# Machine-learning estimates for real and hypothetical materials

ML-r2SCAN+rVV10 with HSE06 band edges run on Bi(0001) on top of pseudobrookite-structured Ta3N5(110) finished: electron barrier = 0.46 eV
ML-r2SCAN+rVV10 with HSE06 band edges run on Co(0001) on top of rock salt-structured MgO(110) finished: electron barrier = 3.01 eV